Estimated by a model fitted to DFT

When the complex formed by Al-site Be and Al-site La (BeAl–LaAl) in α-alumina is calculated with ML-predicted HSE06, the binding energy (isolated defects minus complex) for Be_Al⁰ + La_Al⁰ ⇌ (Be_Al–La_Al)⁰ is 0.95 eV. We ran ML-estimated HSE06 on Si on O's site next to Zr on Hf's site in monoclinic HfO2 (space group P21/c) and found that its binding energy (isolated defects minus complex) for Si_O⁶⁺ + Zr_Hf⁰ ⇌ (Si_O–Zr_Hf)⁶⁺ is 0.1 eV. We ran ML-estimated HSE06 on the complex formed by substitutional Ga and substitutional Pd (GaSi–PdSi) in Si (silicon) and found that its binding energy (isolated defects minus complex) for Ga_Si⁻ + Pd_Si⁺ ⇌ (Ga_Si–Pd_Si)⁰ is 0.8 eV. When the complex formed by Si-site Ti and Si-site Zr (TiSi–ZrSi) in β-silicon nitride is calculated with surrogate HSE06, the binding energy (isolated defects minus complex) for Ti_Si⁻ + Zr_Si²⁻ ⇌ (Ti_Si–Zr_Si)³⁻ is -0.39 eV. We ran ML-HSE06 on the complex formed by Zr-site Be and Zr-site Ti (BeZr–TiZr) in baddeleyite (zirconia) and found that its binding energy (isolated defects minus complex) for Be_Zr²⁻ + Ti_Zr⁻ ⇌ (Be_Zr–Ti_Zr)³⁻ is -0.17 eV. We ran estimated HSE06 on Si on C's site next to interstitial Cr in 4H-SiC (space group P63mc) and found that its binding energy (isolated defects minus complex) for Si_C⁺ + Cr_i²⁺ ⇌ (Si_C–Cr_i)³⁺ is 0.96 eV. When the complex formed by Ga-site C and the Cl interstitial (C_Ga–Cl_i) in GaN (gallium nitride) is calculated with ML-predicted HSE06, the binding energy (isolated defects minus complex) for neutral defects is 3.02 eV.